Estimates, from a fitted model

For each compound: ML-estimated dielectric constant; ML-estimated bulk modulus [GPa]; ML-estimated thermal conductivity [W/(m K)]
Sr₂HoNO₆, 16.0 116 1.8
HfSe2Br12, 6.9 10.0 0.55
Cu2.06Fe0.94O4, 14.6 139 4.3
Ba₀.₉La₀.₁FeO₂.₈₃₃, 32.9 126 2.9
AlNa(SeO₄)₂, 7.3 40.9 3.1
CdSi₄H₆S₄O₂, 5.8 13.8 2.0
Sc1.17Fe0.83TiO5, 23.0 169 4.6
NdGa₀.₉₆V₀.₀₄O₃, 21.7 181 4.8
La₃RhO₆, 19.1 129 2.2
Dy₂MoS₃O₁₂, 11.3 53 1.8
LiCdAsO4, 8.3 75 3.5
Ba₂MgTi₂O₇, 21.9 105 1.6
CsCr₃I₁₀, 7.0 14.0 0.59
triclinic Cs₄KNbO₅ [P1̄, #2], 10.9 32.2 0.63
Ca₄ErLa₃O₁₀, 23.9 113 1.4
KSrH₂S₂O₉, 7.2 36.2 1.1
PbSn0.3Ti0.7O3, 408 88 1.5
TiZn₀.₀₄Ni₀.₉₆O₃, 20.0 191 4.7
tetragonal Cd₂Si₂NiO₇ [P4̄2₁m, #113], 9.0 130 3.0
Sr₅Ta₃.₃₅Nb₀.₆₅O₁₅, 33.5 128 1.5
HgCd2Te3, 13.1 40.1 1.1
SrHf₀.₆₃Ti₀.₃₇O₃, 53 157 4.1
cubic LiTlMoO₄ [Fd3̄m, #227], 11.5 29.4 1.2
CaMn2SnO6, 16.6 146 3.1
Y1.98La0.02SiO5, 10.7 110 4.0
CsLaNb₂O₆.₃S₀.₇, 47.7 71 1.4
scandium tantalate, 23.4 195 5.1
MgCoBiO₄, 15.0 95 3.3
YbZrTaO6, 23.2 162 3.6
hexagonal CaAg₀.₉₅Au₀.₀₅P [P6̄2m, #189], 20.3 77 1.8
CaZrSi₃O₉, 8.3 134 3.3
Ba2Zr(SiO4)2, 12.8 90 2.0